Machine-learning estimates, not calculations

quartz-type GeO2, Zn on the Ge sublattice immediately neighbouring a single Fe interstitial
functional: estimated HSE06
binding energy of the complex formed via Zn_Ge(0) + Fe_i(+1) → Zn_Ge–Fe_i(+1): 3 eV

GaSb-I, Ga on the Sb sublattice immediately neighbouring an extra C atom between lattice sites
functional: ML-predicted HSE06
remark: shallow levels aren't counted
transition level above valence band (0/-2): 0.63 eV

bulk hexagonal BN, V_B-Ni_i pair
functional: ML-predicted HSE06
binding energy with the Fermi level at mid-gap: 5.2 eV

Al2O3 (R-3c), I migration by the interstitial mechanism, corundum, charge -1
functional: ML-HSE06
long-range migration barrier: 1.53 eV

2H-MoS2 (P63/mmc), nearest-neighbour configuration of an extra H atom between lattice sites and Mg occupying one Mo site
functional: ML-HSE06
fixed-charge binding energy for Mg_Mo(-2) + H_i(+1) → Mg_Mo–H_i(-1): 1.43 eV

rutile (TiO2), Cl_i-F_i complex
functional: ML-HSE06
remark: shallow levels aren't counted
position of the +2/+1 level above the VBM: 0.44 eV

SiGe, ordered as zinc blende (the real alloy is random), Ag_Ge-Ta_Si complex
functional: surrogate HSE06
remark: shallow levels aren't counted
CBM-referenced depth of ε(-1/-2): 0.05 eV

wurtzite AlN, Be_Al-Fe_Al complex
functional: surrogate HSE06
remark: shallow levels aren't counted
location of ε(0/-1) above the valence band edge: 1.19 eV

diamond cubic Si, nearest-neighbour pair of substitutional Te on the Si site and one Cu atom in an interstitial position
functional: ML-estimated HSE06
remark: shallow levels aren't counted
transition level above valence band (+3/+2): 0.15 eV

HfO2 (P21/c), +2 state of Fe in interstitial configuration, monoclinic
functional: estimated r2SCAN
hopping barrier for long-range diffusion: 3.34 eV

monoclinic Ga2O3, Ti at a site normally held by Ga directly beside Na occupying one Ga site
functional: ML-HSE06
fixed-charge binding energy for Na_Ga(+1) + Ti_Ga(+1) → Na_Ga–Ti_Ga(+2): 0.09 eV

4H-SiC, Al on C's site next to As on C's site
functional: estimated HSE06
neutral-state association energy: 2.13 eV